Task: estimate the ML-r2SCAN+rVV10 result for Cu3Au(111) on CaTiO3(001) (orthorhombic perovskite structure) (remark: this method failed a lab check).
Answer: work of separation 0.88 J/m²

Task: estimate the ML-r²SCAN result for amorphous Al$_2$O$_3$ covered by crystalline TiAlN$_2$, interfacial oxygen 4.5 nm⁻² (remark: a learned potential made the glass).
Answer: unrelaxed work of separation 4.66 J/m²

Q: What does ML-r2SCANh give for BiCuSe2 (R-3m)?
A: The energy of formation is -0.25 eV per atom.

Task: estimate the ML-r2SCAN+rVV10 result for Al2SbAs (I-42d) (at 300 K).
Answer: isotopically pure lattice thermal conductivity 43 W/(m K)

Q: What does ML-r²SCAN give for glassy (SiO$_2$)$_{0.802}$(Y$_2$O$_3$)$_{0.198}$ (remark: a learned potential made the glass)?
A: The formation energy is -3.20 eV/atom.

Q: What does ML-r2SCAN with HSE06 band edges give for a Sr-on-Bi antisite defect in Sr$_2$BiVO$_6$ (Cmc2$_1$) (under the most favorable growth conditions for the defect) (remark: further charges may be stable)?
A: The formation energy with Fermi level in mid gap is 0.09 eV.

Task: estimate the ML-r²SCAN result for Na$_4$Sr$_3$O$_5$ (C2/c).
Answer: energy of formation -2.13 eV per atom

Task: estimate the ML-HSE result for Cs$_3$InP$_2$ (Ibam) (remark: without LO-TO splitting).
Answer: top optical phonon 272 cm⁻¹